Rough figures, taken from calculations and perturbed at random.

Within the approximate hybrid DFT (HSE06) approximation, the migration energy for two-dimensional diffusion in the (0 0 1) plane for diffusion of interstitial Co in ZnO (q = +2, unpaired electrons: 3) takes the value about 0.6 eV.
The approximate hybrid DFT (HSE06) 3D migration energy barrier E_m for diffusion of interstitial K in Y3Al5O12 (Ia-3d, garnet, q = +1) (remark: 1 of the search's elastic bands or relaxations gave no result, which could hide a lower path) is about 0.99 eV.
In this work, the migration energy along [0 0 1] for Ar migration by the interstitial mechanism in GeO2 (P42/mnm, rutile, charge 0) at the approximate hybrid DFT (HSE06) level is about 0.5 eV.
According to approximate DFT (r2SCAN), the 3D migration energy barrier E_m for diffusion of interstitial H in Y2O3 (Ia-3, bixbyite, q = +1) equals 0.84 eV.
The approximate hybrid DFT (HSE06) 3D migration energy barrier E_m for diffusion of interstitial H in ZnTe (q = +1) is about 0.76 eV.
We consider diffusion of interstitial Mn in SrTiO3 (I4/mcm, tetragonal, q = +2, unpaired electrons: 3) (remark: If the spin changes on the way, to 5 unpaired electrons, the barrier in r2SCAN in the smaller cell could be as low as 1.53 eV), for which the approximate DFT (r2SCAN) 3D migration energy barrier E_m is 2.0 eV.
The 3D migration energy barrier E_m that approximate hybrid DFT (HSE06) assigns to diffusion of interstitial Ti in Sc2O3 (Ia-3, bixbyite, q = +4) (remark: r2SCAN's barrier changed by -0.44 eV from the smaller supercell to the larger, so it may not be converged in the cell's size; In r2SCAN a form with the displaced host atom further from the guest, or the host further rearranged, lies up to 0.1 eV below the lowest compact form) is 1.5 eV.
Method: approximate DFT (r2SCAN); property: 3D migration energy barrier E_m; structure: diffusion of interstitial As in ZnTe (q = -1); value: about 0.05 eV.
The entry for diffusion of interstitial Si in Y2O3 (Ia-3, bixbyite, q = +4) records the approximate DFT (r2SCAN) 3D migration energy barrier E_m as 2.92 eV.
Q: What is the approximate hybrid DFT (HSE06) migration energy along [0 0 1] for diffusion of interstitial Ge in HfSiO4 (I4_1/amd, zircon-type, q = 0) (remark: The lowest form's or the saddle's largest moves, in the smaller cell and then in HSE06, add up to over 0.8 Å, so HSE06's value is less sure)? A: 0.2 eV.
Note that the approximate hybrid DFT (HSE06) migration energy along [0 0 1] for diffusion of interstitial Ta in Si2N2O (Cmc2_1, orthorhombic, q = +2, unpaired electrons: 3) is about 1.08 eV.
For a system consisting of the Sc–vacancy pair moving on the Ti sublattice in TiO2 (I4_1/amd, anatase, q = -5) (remark: The guest and the vacancy have formal charges of one sign, so they may repel, and be kept together only by the definition), the approximate DFT (r2SCAN) migration energy for two-dimensional diffusion in the (1 0 -1) plane is 2.32 eV.
